Estimates for ideal, clean interfaces

Im-3m Li(110) on I4/mcm Mo5Si3(110); ML-predicted r2SCAN+rVV10; W_sep 2.4 J/m^2
Immm Ti3B4(001) on P63mc GaN(10-10); ML-predicted r2SCAN+rVV10 (remark: this method failed a lab check: work of separation); W_sep 2.6 J/m^2
I41md NbAs(001) on Pnnm Bi2O2S(021); ML-predicted r2SCAN+rVV10 (remark: this method failed a lab check: work of separation); W_sep 2.1 J/m^2
PdGa (110) [P213]/Cu3TaTe4 (110) [P-43m]; ML-predicted r2SCAN+rVV10 (remark: this method failed a lab check: work of separation); W_sep 1.2 J/m^2